Properties predicted by machine learning for possibly hypothetical materials (not simulated directly).

With ML-r²SCAN, we obtain for a-Co70Cr15Fe15 (at.%) (remark: a learned potential made the glass) an E_form of 0.17 eV/atom.
With ML-r²SCAN, we obtain for the Th-Pt-Zn compound ThPt4Zn [#186] a formation enthalpy of -0.91 eV/atom.
Calculations on the (1 1 0) surface plane of Mn-In compound Mn7In5 [#123] with ML-r²SCAN yield a work function φ of 4.21 eV.
With ML-r2SCAN+rVV10, we obtain for LuBi3O4Cl4 [#38] a bulk modulus B0 of 66 GPa.
Calculations on niobium cobalt sulfide (Nb5CoS4) [#5] with ML-PBEsol yield a bulk modulus B0 of 150 GPa.
With ML-r2SCAN with HSE06 band edges, we obtain for the Ba_{S} defect in ordered ZnSe0.5S0.5 [#160] (in the growth regime where the defect forms most readily) (remark: further charges may be stable) an energy of defect formation with the Fermi level at the gap centre of 3.66 eV.
Calculations on Y8Sb3BiSe4 [#166] with ML-r2SCAN+rVV10 yield a shear modulus G of 43.7 GPa.
With ML-r²SCAN, we obtain for strontium rhenium oxide (SrReO3) [#12] (remark: without LO-TO splitting) a top zone-centre optical mode of 795 cm⁻¹.